Rough figures, taken from calculations and perturbed at random.

Here the conduction band step from InSe to HfSSe for a HfSSe/InSe heterobilayer is given by approximate r2SCAN+rVV10 with HSE06 band edges as -0.95 eV.
Our approximate r2SCAN+rVV10 with HSE06 band edges estimate of the conduction band step from MoSi2N4 to ZrNI for ZrNI on MoSi2N4 is about 0.0 eV.
With approximate r2SCAN+rVV10 with HSE06 band edges, the conduction band step from ZrNI to TeO2 for a TeO2/ZrNI heterobilayer is about 0.76 eV.
As for a PbI2/BiITe heterobilayer, the conduction band step from BiITe to PbI2 with approximate r2SCAN+rVV10 with HSE06 band edges comes out at about 0.0 eV.
The approximate r2SCAN+rVV10 with HSE06 band edges prediction for the conduction band step from Mo0.25W0.75Se2 to ZrSSe of ZrSSe on Mo0.25W0.75Se2 is about -1.36 eV.
For the conduction band step from MoS2 to YOI for YOI on MoS2, the approximate r2SCAN+rVV10 with HSE06 band edges value is 1.48 eV.
For a BN/MoSe2 heterobilayer, the approximate r2SCAN+rVV10 with HSE06 band edges conduction band step from MoSe2 to BN is 2.6 eV.
According to approximate r2SCAN+rVV10 with HSE06 band edges, the conduction band step from BiTeBr to GaSe for a GaSe/BiTeBr heterobilayer equals 1.8 eV.
Modelling an InSe/ZrNI heterobilayer with approximate r2SCAN+rVV10 with HSE06 band edges, one finds that the conduction band step from ZrNI to InSe is about 0.44 eV.
Approximate r2SCAN+rVV10 with HSE06 band edges conduction band step from BiTeCl to Bi2Te3 for a Bi2Te3/BiTeCl heterobilayer: 0.49 eV.
In this work, the conduction band step from GaTe to GaSe for a GaSe/GaTe heterobilayer at the approximate r2SCAN+rVV10 with HSE06 band edges level is about 0.26 eV.
Within the approximate r2SCAN+rVV10 with HSE06 band edges approximation, the conduction band step from BiTeCl to WS2 for a WS2/BiTeCl heterobilayer takes the value 1.43 eV.
In the approximate r2SCAN+rVV10 with HSE06 band edges description of a BiTeBr/MoTe2 heterobilayer (remark: unreliable, as it has next to no gap), the conduction band step from MoTe2 to BiTeBr is about -1.73 eV.
System: a PbI2/W0.5Mo0.5Te2 heterobilayer; functional: approximate r2SCAN+rVV10 with HSE06 band edges; conduction band step from Mo0.5W0.5Te2 to PbI2: -0.85 eV.
